Rough figures, taken from calculations and perturbed at random.

Approximate HSE06 + SOC predicts the electron barrier from ZnS$_{0.125}$Te$_{0.875}$ into GaSb for the ZnTe$_{0.875}$S$_{0.125}$/GaSb heterojunction grown on GaSb(110) (remark: this method failed a lab check: barrier for electrons) to be about -0.4 eV.
The short answer is that the approximate dielectric-dependent hybrid + SOC electron barrier from NaNbO$_{3}$ into NaSbO$_{3}$ for the NaNbO$_{3}$/NaSbO$_{3}$ heterojunction grown on NaNbO$_{3}$(001) (remark: this method failed a lab check: barrier for electrons) is -0.70 eV.
Here the electron barrier from InP into GaAs$_{0.5625}$Sb$_{0.4375}$ for InP/GaAs0.5625Sb0.4375 on InP(110) is given by approximate HSE06 + SOC as about 0.15 eV.
Modelling the ZnTe/Zn$_{0.8125}$Hg$_{0.1875}$Te heterojunction grown on ZnTe(001) with approximate HSE06 + SOC, one finds that the electron barrier from ZnTe into Hg$_{0.1875}$Zn$_{0.8125}$Te is -0.24 eV.
Note that the approximate HSE06 + SOC electron barrier from CdS$_{0.8125}$Te$_{0.1875}$ into Cd$_{0.625}$Mg$_{0.375}$S$_{0.3125}$Se$_{0.6875}$ for the CdTe$_{0.1875}$S$_{0.8125}$/Cd$_{0.625}$Mg$_{0.375}$S$_{0.3125}$Se$_{0.6875}$ heterojunction grown on CdS$_{0.8125}$Te$_{0.1875}$(001) is about 0.54 eV.
Question: For the β-Ga$_{1.5}$Al$_{0.5}$O$_{3}$/β-Al$_{0.25}$In$_{0.5}$Ga$_{1.25}$O$_{3}$ heterojunction grown on β-Ga$_{2}$O$_{3}$(010), what is the electron barrier from β-Al$_{0.5}$Ga$_{1.5}$O$_{3}$ into β-Al$_{0.25}$In$_{0.5}$Ga$_{1.25}$O$_{3}$ in approximate dielectric-dependent hybrid + SOC? Answer: about -0.73 eV.
What does approximate HSE06 + SOC give for the electron barrier from GaSb into InAs$_{0.5625}$Sb$_{0.4375}$ of the GaSb/InSb$_{0.4375}$As$_{0.5625}$ heterojunction grown on GaSb(001) (remark: a layer has next to no gap)? about -0.9 eV.
The electron barrier from GaAs$_{0.3125}$Sb$_{0.6875}$ into InP for the GaSb$_{0.6875}$As$_{0.3125}$/InP heterojunction grown on InP(001), according to approximate HSE06 + SOC, is -0.05 eV.
As for the AlP$_{0.75}$As$_{0.25}$/Al$_{0.9375}$In$_{0.0625}$P heterojunction grown on Al$_{0.625}$Ga$_{0.375}$P(001), the electron barrier from AlAs$_{0.25}$P$_{0.75}$ into In$_{0.0625}$Al$_{0.9375}$P with approximate HSE06 + SOC comes out at about 0.3 eV.
According to approximate HSE06 + SOC, the electron barrier from In$_{0.9375}$Ga$_{0.0625}$As$_{0.9375}$Sb$_{0.0625}$ into In$_{0.9375}$Ga$_{0.0625}$As$_{0.8125}$P$_{0.1875}$ for the In$_{0.9375}$Ga$_{0.0625}$As$_{0.9375}$Sb$_{0.0625}$/In$_{0.9375}$Ga$_{0.0625}$As$_{0.8125}$P$_{0.1875}$ heterojunction grown on GaSb(001) equals 0.0 eV.
System: the MgTe$_{0.4375}$Se$_{0.5625}$/Mg$_{0.375}$Hg$_{0.625}$Se heterojunction grown on GaSb(001); functional: approximate HSE06 + SOC; electron barrier from MgSe$_{0.5625}$Te$_{0.4375}$ into Hg$_{0.625}$Mg$_{0.375}$Se: about -1.76 eV.
We report the approximate HSE06 + SOC electron barrier from In$_{0.625}$Al$_{0.375}$As into In$_{0.6875}$Ga$_{0.3125}$As for In0.625Al0.375As/In0.6875Ga0.3125As on InP(001) as -0.3 eV.
With the approximate HSE06 + SOC functional, the electron barrier from Al$_{0.75}$Ga$_{0.25}$As into Ge for the Ga$_{0.25}$Al$_{0.75}$As/Ge heterojunction grown on GaAs(110) (remark: this method failed a lab check: barrier for electrons) works out to about -0.16 eV.
Result for the β-Al$_{0.25}$In$_{0.25}$Ga$_{1.5}$O$_{3}$/β-Ga$_{1.75}$In$_{0.25}$O$_{3}$ heterojunction grown on β-Ga$_{2}$O$_{3}$(010), approximate dielectric-dependent hybrid + SOC level, electron barrier from β-Al$_{0.25}$In$_{0.25}$Ga$_{1.5}$O$_{3}$ into β-In$_{0.25}$Ga$_{1.75}$O$_{3}$: about -0.21 eV.
